Estimates, from a fitted model

Columns: ML-estimated shear modulus [GPa]; ML-estimated highest phonon frequency [cm⁻¹]
SrMn0.68Cu0.32Sb2 [Pnma] 26.3, 208
Ag0.92Ge0.08 26.6, 163
Y2Mg3Ge3 49.9, 277
Mn3Al2(SiS4)3 30.0, 569
CoGe2 68, 274
Hf3GeC2 125, 626
LaTe2F11 14.9, 615
BiP3SnS2O15 27.4, 1290
SrGd2Dy2O7 70, 648
Cr2O2Tm 76, 504
SeN 8.0, 1110
EuGa2O2 42.8, 481
Al2SrBi2O7 [I4/mmm] 34.4, 872
Mn2CoB2 127, 696
VSi1.94Ge0.06 147, 439
ScTa2Co2O9 82, 859